Output of a DFT surrogate for known or invented materials

Crystal	Symmetry	Case	Theory	Migration barrier Em [eV]
Sr3CrO5	I4/mcm	Sr migration by the vacancy mechanism, charge: 3, path: the easiest	ML-r2SCAN on a learned potential's paths	1.23
MnSi2	P6222	Si diffusion via vacancies, path: the easiest	ML-r2SCAN on a learned potential's paths	0.50
AlNbO4	C2/c	Al diffusion via vacancies, ion charge: 3, path: the easiest	ML-r2SCAN on a learned potential's paths	1.91
LiAsSi2O6	C2/c	Li diffusion via vacancies, ion charge: 1, path: the easiest	ML-HSE06 on a learned potential's paths	1.25
Sr2HfAs	P63/mmc	Sr_i diffusion, path: the easiest	ML-r2SCAN on a learned potential's paths	0.37
La2Ti2O7	Fd-3m	O diffusion via vacancies, ion charge: -2, path: the easiest	ML-r2SCAN on a learned potential's paths	0.42
Mo3C4	P4/mnc	Mo diffusion via vacancies, path: the easiest	ML-r2SCAN on a learned potential's paths	3.02
Ra2CaReO6	Fm-3m	O diffusion via vacancies, path: the easiest	ML-r2SCAN on a learned potential's paths	1.49
Ca12ScAg5	Immm	Ca diffusion via vacancies, path: the easiest	ML-r2SCAN on a learned potential's paths	0.42
VAlSb	P-62m	vanadium diffusion via vacancies, path: the easiest	ML-r2SCAN on a learned potential's paths	1.80
YAg5Te4	P2/c	Ag migration by the vacancy mechanism, charge: 2, path: the easiest	ML-r2SCAN on a learned potential's paths	0.29
V2C	P-31m	V migration by the interstitial mechanism, path: the easiest	ML-r2SCAN on a learned potential's paths	0.89
Fe2Se3	R-3c	Se migration by the interstitial mechanism, path: the easiest	ML-r2SCAN+U on a learned potential's paths	0.40
FeB	Cmcm	B migration by the interstitial mechanism, path: the easiest	ML-r2SCAN on a learned potential's paths	1.33
Ba4Ca(CN2)4F2	P21/c	F diffusion via vacancies, ion charge: -1, path: the easiest	ML-HSE06 on a learned potential's paths	1.70
Sr3Nb4Si8O29	C2	Sr diffusion via vacancies, ion charge: 2, path: the easiest	ML-r2SCAN on a learned potential's paths	2.65
V4SiC3	P63/mmc	C migration by the vacancy mechanism, path: the easiest	ML-r2SCAN on a learned potential's paths	2.15
C16H10F2O3	P-1	F migration by the interstitial mechanism, charge: -1, path: the easiest	ML-HSE06 on a learned potential's paths	0.67
SnSb2Te4	R-3m	Sn diffusion via vacancies, ion charge: 2, path: the easiest	ML-HSE06 on a learned potential's paths	1.46
ScHfSi4	Amm2	Hf diffusion via vacancies, path: the easiest	ML-r2SCAN on a learned potential's paths	2.93
Al4Si2C5	C2/c	Al diffusion via vacancies, ion charge: 2, path: the easiest	ML-r2SCAN on a learned potential's paths	1.25
GePdAl	F-43m	Ge migration by the interstitial mechanism, path: the easiest	ML-HSE06 on a learned potential's paths	0.63
Sc2CuSi	I41md	Cu diffusion via vacancies, path: the easiest	ML-r2SCAN on a learned potential's paths	0.82
Ho2O3	P21/c	O diffusion via vacancies, ion charge: -2, path: the easiest	ML-r2SCAN on a learned potential's paths	0.70
TlCu3Si9Au	C2/m	Cu_i diffusion, path: the easiest	ML-r2SCAN on a learned potential's paths	0.43
TlMnFeF6	P321	Tl diffusion via vacancies, ion charge: 1, path: the easiest	ML-HSE06 on a learned potential's paths	0.54
PaCu7	P-6m2	Cu diffusion via vacancies, path: the easiest	ML-r2SCAN on a learned potential's paths	0.51
Ta4Ti3Nb12Ge9	P3	Ge diffusion via vacancies, path: the easiest	ML-r2SCAN on a learned potential's paths	1.78
Mn2CoGe	F-43m	Mn diffusion via vacancies, path: the easiest	ML-r2SCAN on a learned potential's paths	0.71
Nb2VO5	P-1	O diffusion via vacancies, ion charge: -2, path: the easiest	ML-HSE06 on a learned potential's paths	1.22
La2O3	Ia-3	O diffusion via vacancies, ion charge: -2, path: the easiest	ML-r2SCAN on a learned potential's paths	0.75
Be12Mo3WN16	Pmn21	Be diffusion via vacancies, ion charge: 2, path: the easiest	ML-r2SCAN on a learned potential's paths	1.79